# Predictions of a model fitted to DFT for real and hypothetical materials (not simulated directly)

Crystal	Theory	Remark	n-type Schottky barrier [eV]
Fm-3m Co2FeAl(100) on Pm-3m SrZrO3(110)	ML-r2SCAN+rVV10 with HSE06 band edges	this method failed a lab check	1.17
P63/mmc Zr(10-11) on P3121 Se(10-10)	ML-r2SCAN+rVV10 with HSE06 band edges	this method failed a lab check	1.09
orthorhombic TiSi (110)/monoclinic Pb2O3 (100) stack	ML-r2SCAN+rVV10 with HSE06 band edges	this method failed a lab check	0.32
Fm-3m Cu(110) on I-42d SiO2(100)	ML-r2SCAN+rVV10 with HSE06 band edges	this method failed a lab check	3.40
Pm-3m HoRh(110) on P-4m2 AlGaAs2(100) [zincblende (110)]	ML-r2SCAN+rVV10 with HSE06 band edges	this method failed a lab check; 4f levels left out	0.75
tetragonal Nb4O5 (201)/hexagonal BeO (0001)A stack	ML-r2SCAN+rVV10 with HSE06 band edges	this method failed a lab check	4.80
tetragonal ZrAl3 (001)/wurtzite-stannite Cu2MgSiSe4 (110) stack	ML-r2SCAN+rVV10 with HSE06 band edges	this method failed a lab check	0.93
fcc Al (100)/rhombohedral RbLaO2 (10-14) stack	ML-r2SCAN+rVV10 with HSE06 band edges	this method failed a lab check	1.67
hexagonal Ti (0001)/fluorite CaF2 (111) stack	ML-r2SCAN+rVV10 with HSE06 band edges	this method failed a lab check	2.14
hexagonal Re (10-10)/rhombohedral RbSmSe2 (10-11) stack	ML-r2SCAN+rVV10 with HSE06 band edges	this method failed a lab check; 4f levels left out	0.62
R-3m Y2C(0001) on Fm-3m CaO(100), fit 2	ML-r2SCAN+rVV10 with HSE06 band edges	this method failed a lab check	1.22
Fm-3m Al(111) on P42/mnm ZnSb2O6(100)	ML-r2SCAN+rVV10 with HSE06 band edges	this method failed a lab check	-0.56